Estimates from a network trained on simulations (not simulated directly).

Formula  Symmetry  System  Functional  Electron affinity (EA) [eV]
(1 0 0) YN surface  Fm-3m, no. 225  from the bulk band edges  ML-HSE06  2.71